Values estimated by a neural network (not calculations).

ML-r2SCAN+D3 predicts that amorphous Al₇As₃₃Se₆₀ (remark: a learned potential made the glass) has an estimated gap without tail states of 1.70 eV.
ML-r2SCAN+D3 predicts that amorphous Ge₂₁Si₂₈As₇Te₄₄ (remark: a learned potential made the glass) has an estimated gap without tail states of 1.18 eV.
ML-DFT-r2SCAN predicts that amorphous Si₀.₄₇Al₀.₄₃Y₀.₀₅Ti₀.₀₅O₁.₁₁₂N₀.₄₃₂ (remark: a learned potential made the glass) has an estimated E_gap (incl. tail states) of 2.55 eV.
ML-DFT-r2SCAN gives amorphous As42Mg32Ta20Ti6 oxide (remark: a learned potential made the glass) an estimated E_gap (incl. tail states) of 3.46 eV.
ML-DFT-HSE06 gives amorphous (SiO₂)₀.₇₉₅(Sc₂O₃)₀.₁₂(La₂O₃)₀.₀₈₄ (remark: a learned potential made the glass) an estimated E_gap (incl. tail states) of 5.75 eV.
ML-DFT-r2SCAN gives amorphous Si56Y34Ti10 oxynitride with 37% N (remark: a learned potential made the glass) an estimated E_gap (incl. tail states) of 2.40 eV.
ML-r2SCAN+D3 predicts that amorphous Ge36Sb20As37Se7 (remark: a learned potential made the glass) has an estimated gap without tail states of 1.14 eV.
ML-r2SCAN+D3 gives amorphous Ge₂₇Si₆As₂₃Se₄₄ (remark: a learned potential made the glass) an estimated gap without tail states of 1.49 eV.
ML-DFT-HSE06 predicts that amorphous Ge95Sc5 oxide (remark: a learned potential made the glass) has an estimated E_gap (incl. tail states) of 4.81 eV.
ML-DFT-r2SCAN gives amorphous Ga₀.₅₃Y₀.₄₇O₁.₁₂₈N₀.₂₄₈ (remark: a learned potential made the glass) an estimated E_gap (incl. tail states) of 2.99 eV.
ML-DFT-HSE06 gives amorphous Ge25Ga10As52Te13 (remark: a learned potential made the glass) an estimated gap without tail states of 1.57 eV.
ML-DFT-HSE06 gives amorphous Si₀.₆₁La₀.₂₈Sc₀.₁₁O₀.₉₉₉N₀.₅₃₈ (remark: a learned potential made the glass) an estimated E_gap (incl. tail states) of 4.29 eV.